Estimates, from a fitted model

Columns: ML-estimated bandgap [electron volts]; ML-estimated heat of formation [eV/atom]
TlHg$_{5}$Br$_{11}$: 3.03 -0.65
Na0.99Li0.01FeW2O8: 2.27 -2.11
NaSc2TaO6: 4.78 -3.39
SrSc2O4: 5.49 -3.73
Pnma CsPbI$_{0.2}$Br$_{2.8}$: 2.32 -1.39
Cs3PCO8: 5.13 -1.80
GeO$_{3}$Tl$_{2}$: 2.84 -1.32
Sr$_{2}$BH$_{7}$: 4.11 -0.50
Cs$_{2}$CoPt$_{3}$S$_{6}$: 1.40 -0.75
K$_{3}$La$_{0.98}$Ce$_{0.02}$P$_{2}$O$_{8}$: 7.58 -2.95
K$_{3}$Sc$_{5}$H$_{24}$O$_{26}$: 5.28 -1.71
RbGaS$_{3}$: 2.81 -1.00
Immm Ba$_{2}$CuO$_{3}$: 1.37 -2.25
CuIr1.26Cr0.74S4: 0.56 -0.58
CeGeLi2S4: 2.38 -1.54
CsMgSbO$_{4}$: 4.27 -2.18
CsK$_{3}$Sn$_{3}$Te$_{8}$: 1.14 -0.67
SbSCl$_{0.3}$I$_{0.7}$: 1.95 -0.40
As$_{4}$Cu$_{2}$Te$_{7}$: 0.65 -0.08
PtPS: 1.22 -0.59
P$\bar{3}$m1 CaMg$_{1.18}$Zn$_{0.82}$N$_{2}$: 2.58 -0.85
Sr$_{3}$Nb$_{5}$Al$_{3}$Fe$_{4}$O$_{24}$: 1.66 -2.84
Zr1.86Cu0.3Li0.7S4: 1.46 -1.69
Ge$_{0.9}$Sn$_{0.1}$Te: 0.62 -0.22
Al$_{1.9}$Rh$_{0.1}$HgTe$_{4}$: 1.50 -0.47
CsSm(NbS$_{3}$)$_{2}$: 0.94 -1.58
Mg1.21Mn0.79GeO4: 3.96 -2.45
CsSbP$_{2}$S$_{6}$: 2.85 -0.60
LiLa$_{3}$(ClO$_{2}$)$_{2}$: 5.55 -3.42
Gd$_{3}$In$_{6}$GaS$_{15}$: 1.91 -1.24
Mn$_{0.1}$Co$_{0.9}$O: 2.87 -1.36
P4/nbm Cs$_{3}$NaSi$_{3}$Se$_{8}$: 2.83 -1.07